Estimates for ideal, clean interfaces

formula	theory	remark	work of separation [J m-2]
hexagonal NbGe$_2$(0001) deposited on cubic YNi$_2$(111)	estimated r²SCAN+rVV10	-	3.36
cubic Ca(111) deposited on cubic V$_3$Si(110)	estimated r²SCAN+rVV10	-	2.21
orthorhombic YSi(111) deposited on trigonal Ni$_2$In$_3$(10$\bar{1}$0)	estimated r²SCAN+rVV10	-	2.39
Ru(0001) in contact with Ta$_2$B(101)	estimated r²SCAN+rVV10	this method has passed no lab check, and failed one on pairs that react	5.32
cubic Mo(100) deposited on hexagonal BeO(11$\bar{2}$0)	estimated r²SCAN+rVV10	this method failed a lab check: work of separation	2.04
cubic TmAu(100) deposited on tetragonal Y$_2$BiO$_2$(103)	estimated r²SCAN+rVV10	-	1.94
Pnma Co2Si(001) on Pm-3m LaZn(111)	estimated r²SCAN+rVV10	-	3.05
rhombohedral NiS(10$\bar{1}$1) deposited on monoclinic MoO$_2$(10$\bar{1}$)	estimated r²SCAN+rVV10	-	1.46
orthorhombic Ni$_2$Ge(001) deposited on rhombohedral MgAl$_2$Se$_4$(0001)	estimated r²SCAN+rVV10	this method failed a lab check: work of separation	0.78
trigonal Ta$_2$N(10$\bar{1}$0) deposited on tetragonal CuBS$_2$(101)	estimated r²SCAN+rVV10	this method failed a lab check: work of separation	2.76
cubic HoMg(110) deposited on tetragonal ZrH$_2$(101)	estimated r²SCAN+rVV10	-	2.02
W(110) (Im$\bar{3}$m) deposited on orthorhombic RuP$_2$(001)	estimated r²SCAN+rVV10	this method failed a lab check: work of separation	4.02